ML-r²SCAN predicts that Na$_4$ScF$_7$(110) surface (P-1, No. 2) has an ionization potential of 7.7 eV.

ML-r2SCAN+rVV10 predicts that CsRbSc$_6$O$_4$N$_4$(010) surface (C222, No. 21) has an ionization potential of 1.2 eV.

ML-r2SCAN+rVV10 gives ZnGeN$_2$(120) surface (Pna2$_1$, No. 33) an ionization potential of 5.5 eV.

ML-r²SCAN predicts that the (110) surface of BiTaO4 (C2/c) has an ionization potential of 5.7 eV.

ML-r2SCAN+rVV10 gives the (010) surface of C11H9N5O8 (Cc) an ionization potential of 6.3 eV.

ML-r²SCAN gives the (110) surface of Zr3MoN6 (Ia-3) an ionization potential of 5.0 eV.

ML-r²SCAN predicts that Y$_2$NbO$_5$(001) surface (Pnma, No. 62) has an ionization potential of 3.4 eV.

ML-r²SCAN gives B$_6$AsP$_5$(11-2) surface (C2, No. 5) an ionization potential of 5.5 eV.